Estimates for ideal, clean interfaces

vanadium aluminum carbide (0001) on a ZrRh3 (111) substrate by surrogate r2SCAN+rVV10 => ideal work of separation (W_sep) 5.91 J m-2
bismuth (0001) on a lanthanum monotelluride (100) substrate by surrogate r2SCAN+rVV10 => ideal work of separation (W_sep) 0.7 J m-2